Estimated by a model fitted to DFT

When Clᵢ–Fᵢ in Si is calculated with ML-predicted hybrid DFT (HSE06), the binding energy E_b for Clᵢ¹⁺ + Fᵢ¹⁻ ⇌ (Clᵢ-Fᵢ)⁰ (positive means attraction) is 1.34 eV.

We ran ML-estimated hybrid DFT (HSE06) on N on O's site next to Te on O's site in alpha-Al2O3 (R-3c) and found that its binding energy E_b for N_O¹⁻ + Te_O⁰ ⇌ (N_O-Te_O)¹⁻ (positive means attraction) is 0.15 eV.